ML-r²SCAN predicts that SeFeNiPt (I-4m2) has a ρλ of 17.3 ×10⁻¹⁶ Ω m².
ML-r²SCAN predicts that hexagonal Sr4NS6 (P63mc) has a ρλ of 92 ×10⁻¹⁶ Ω m².
ML-r²SCAN gives cubic Mg3Ti2Ir2Rh (Fm-3m) a ρλ of 18.2 ×10⁻¹⁶ Ω m².
ML-r²SCAN+rVV10 gives monoclinic BaAg2F5 (C2/m) a ρλ of 57.8 ×10⁻¹⁶ Ω m².
ML-r²SCAN predicts that rhombohedral Sr2CaCu9 (R-3m) has a ρλ of 16.1 ×10⁻¹⁶ Ω m².
ML-r²SCAN predicts that Ca3In2Si4 (C2/m) has a ρλ of 76 ×10⁻¹⁶ Ω m².
ML-r²SCAN predicts that tetragonal Ti5AlCo5 (P4/mmm) has a ρλ of 16.8 ×10⁻¹⁶ Ω m².
ML-r²SCAN predicts that Na3MgP (P-3m1) has a ρλ of 37.7 ×10⁻¹⁶ Ω m².